Within ML-PBEsol, tetragonal Zn₂Ni₂Eu in #139 is found to have a bulk resistivity at room temperature of 14.3 μΩ-cm.

Within ML-r²SCAN, GaCuNiPt2 in P4/mbm is found to have a bulk resistivity at room temperature of 11.3 μΩ-cm.

Within ML-PBEsol, trigonal Co₂GaNi₂ in #164 is found to have a bulk resistivity at room temperature of 6.0 μΩ-cm.

rhombohedral Y₅BW₄ in #166 was studied in ML-r²SCAN, where its bulk resistivity at room temperature equals 92 μΩ-cm.

tetragonal Al₅GeTe₂ in #139 was studied in ML-r²SCAN, where its bulk resistivity at room temperature equals 22.6 μΩ-cm.

Within ML-r²SCAN, rhombohedral Ru₈Bi₂Ca₄C₁₁ in #166 is found to have a bulk resistivity at room temperature of 85 μΩ-cm.

PdBe4Ga in F-43m was studied in ML-r²SCAN, where its bulk resistivity at room temperature equals 15.9 μΩ-cm.

Mg2Ti6In3SnRh3 in I-4m2 was studied in ML-PBEsol + SOC, where its bulk resistivity at room temperature equals 140 μΩ-cm.

Within ML-r²SCAN, hexagonal HfBGe in #194 is found to have a bulk resistivity at room temperature of 17.8 μΩ-cm.

cubic ScZn in #227 was studied in ML-PBEsol, where its bulk resistivity at room temperature equals 27.6 μΩ-cm.

Within ML-r²SCAN, monoclinic IrW₅Ta₆ in #12 is found to have a bulk resistivity at room temperature of 8.3 μΩ-cm.

tetragonal PtRu₁₀Ir₂Ga₁₅Th in #107 was studied in ML-PBEsol + SOC, where its bulk resistivity at room temperature equals 23.3 μΩ-cm.

hexagonal Ta₉N₈ in #187 was studied in ML-r²SCAN, where its bulk resistivity at room temperature equals 41.9 μΩ-cm.

Within ML-r²SCAN, tetragonal Pt₄Ru₅NbGd in #123 is found to have a bulk resistivity at room temperature of 21.9 μΩ-cm.

LiHfS2 in P63/mmc was studied in ML-r²SCAN, where its bulk resistivity at room temperature equals 68 μΩ-cm.

tetragonal HgPt₂Mg₃ in #123 was studied in ML-r²SCAN, where its bulk resistivity at room temperature equals 6.0 μΩ-cm.

TiTa3S6 in P63/mcm was studied in ML-PBEsol + SOC, where its bulk resistivity at room temperature equals 72 μΩ-cm.

Within ML-r²SCAN, La2NiGe3 in R32 is found to have a bulk resistivity at room temperature of 80 μΩ-cm.

Within ML-PBEsol, orthorhombic In₄C in #51 is found to have a bulk resistivity at room temperature of 20.6 μΩ-cm.

orthorhombic PdIr₅Sc₆ in #65 was studied in ML-PBEsol + SOC, where its bulk resistivity at room temperature equals 9.2 μΩ-cm.

orthorhombic AlIr₃ in #59 was studied in ML-r²SCAN, where its bulk resistivity at room temperature equals 39.7 μΩ-cm.

triclinic CuGe₇Rh₈ in #2 was studied in ML-r²SCAN, where its bulk resistivity at room temperature equals 47 μΩ-cm.

orthorhombic Al₅La₃ in #63 was studied in ML-r²SCAN, where its bulk resistivity at room temperature equals 126 μΩ-cm.

Within ML-PBEsol + SOC, TiCu4Zn in Pmmm is found to have a bulk resistivity at room temperature of 18.3 μΩ-cm.

Ni7InS16 in R-3 was studied in ML-r²SCAN, where its bulk resistivity at room temperature equals 81 μΩ-cm.

hexagonal Fe₁₂Si₂AsP₃ in #174 was studied in ML-r²SCAN, where its bulk resistivity at room temperature equals 87 μΩ-cm.

Within ML-r²SCAN, orthorhombic Nb₂Te in #62 is found to have a bulk resistivity at room temperature of 114 μΩ-cm.

cubic Er₆AgS₈ in #225 was studied in ML-PBEsol, where its bulk resistivity at room temperature equals 31.1 μΩ-cm.

orthorhombic AlLaSi in #63 was studied in ML-PBEsol, where its bulk resistivity at room temperature equals 24.8 μΩ-cm.

Within ML-r²SCAN, NbMoS3 in P2/m is found to have a bulk resistivity at room temperature of 113 μΩ-cm.

Within ML-r²SCAN, tetragonal Cu₂MgSc₂ in #127 is found to have a bulk resistivity at room temperature of 49 μΩ-cm.

Within ML-r²SCAN, monoclinic Ca₂C₂H in #15 is found to have a bulk resistivity at room temperature of 45.1 μΩ-cm.